At the ML-r²SCAN shifted to the HSE06 gap level, La2Te4SeO14 (P-1) shows a birefringence at long wavelengths of 0.101.

According to ML-r²SCAN+rVV10 shifted to the HSE06 gap, C20H32O6 (C2) has a birefringence at long wavelengths of 0.072.

According to ML-r²SCAN+U shifted to the HSE06 gap, Li3V5O8 (C2/m) has a birefringence at long wavelengths of 0.98.

At the ML-r²SCAN shifted to the HSE06 gap level, K3Mn3Co2Mo3S14 (Imma) shows a birefringence at long wavelengths of 0.272.

At the ML-r²SCAN shifted to the HSE06 gap level, BeZnSi2P4 (I-4) shows a birefringence at long wavelengths of 0.0114.

According to ML-r²SCAN+rVV10 shifted to the HSE06 gap, Cr6Se2S7 (Pca2_1) has a birefringence at long wavelengths of 0.118.

At the ML-r²SCAN shifted to the HSE06 gap level, YSbO4 (C2/c) shows a birefringence at long wavelengths of 0.059.

According to ML-r²SCAN shifted to the HSE06 gap, ThPCl (P4/nmm) has a birefringence at long wavelengths of 0.28.

According to ML-r²SCAN+rVV10 shifted to the HSE06 gap, K2PdSe8 (I4_1/acd) has a birefringence at long wavelengths of 0.32.

According to ML-r²SCAN shifted to the HSE06 gap, LiDySiO4 (Pnma) has a birefringence at long wavelengths of 0.0233.

At the ML-r²SCAN+U shifted to the HSE06 gap level, Y2CrZr2O8 (P-1) shows a birefringence at long wavelengths of 0.076.

At the ML-r²SCAN shifted to the HSE06 gap level, KGd(CO3)2 (P-1) shows a birefringence at long wavelengths of 0.109.

According to ML-r²SCAN+rVV10 shifted to the HSE06 gap, MgZn3S4 (R3m) has a birefringence at long wavelengths of 0.0089.

At the ML-r²SCAN shifted to the HSE06 gap level, Cd2(SeO3)(SeO4) (P-1) shows a birefringence at long wavelengths of 0.083.

According to ML-r²SCAN+rVV10 shifted to the HSE06 gap, C3H7MgSSe7 (P1) has a birefringence at long wavelengths of 0.39.

At the ML-r²SCAN shifted to the HSE06 gap level, La4N2Se2O (C2/m) shows a birefringence at long wavelengths of 0.084.

According to ML-r²SCAN+U shifted to the HSE06 gap, Li2Mg3AlGaO9 (I4_1/a) has a birefringence at long wavelengths of 0.048.

According to ML-r²SCAN+U shifted to the HSE06 gap, Mg14ZnAsO16 (P4/mmm) has a birefringence at long wavelengths of 0.045.

At the ML-r²SCAN+rVV10 shifted to the HSE06 gap level, K5(O2)Br3 (C2/m) shows a birefringence at long wavelengths of 0.0255.

At the ML-r²SCAN shifted to the HSE06 gap level, LiAgAl2S4 (I-4) shows a birefringence at long wavelengths of 0.0256.

According to ML-r²SCAN+rVV10 shifted to the HSE06 gap, SrLaLiS3 (C2/m) has a birefringence at long wavelengths of 0.039.

At the ML-r²SCAN shifted to the HSE06 gap level, KCu7Ga8O16 (C2/m) shows a birefringence at long wavelengths of 0.134.

At the ML-r²SCAN+rVV10 shifted to the HSE06 gap level, HfZr2SnTe2O6 (P1) shows a birefringence at long wavelengths of 0.30.

According to ML-r²SCAN+rVV10 shifted to the HSE06 gap, (NH4)2BeF4 (Pnma) has a birefringence at long wavelengths of 0.0070.

At the ML-r²SCAN shifted to the HSE06 gap level, ZrSn3O8 (Immm) shows a birefringence at long wavelengths of 0.108.

At the ML-r²SCAN shifted to the HSE06 gap level, CsRb2AgF6 (P21/c) shows a birefringence at long wavelengths of 0.0167.

At the ML-r²SCAN shifted to the HSE06 gap level, Sr2AlSnP (P2_1/m) shows a birefringence at long wavelengths of 0.74.

According to ML-r²SCAN shifted to the HSE06 gap + spin-orbit coupling, Ba2Li2BiSbSe (I4mm) has a birefringence at long wavelengths of 0.33.

At the ML-r²SCAN shifted to the HSE06 gap level, RbCa2IO6 (Pnnm) shows a birefringence at long wavelengths of 0.0184.

At the ML-r²SCAN+U shifted to the HSE06 gap level, LuInWO6 (P-31c) shows a birefringence at long wavelengths of 0.081.

At the ML-r²SCAN shifted to the HSE06 gap level, ZnTeP6IrO21 (I4/m) shows a birefringence at long wavelengths of 0.151.

At the ML-r²SCAN shifted to the HSE06 gap level, EuCN2 (europium(II) carbodiimide) (Pnma) shows a birefringence at long wavelengths of 0.41.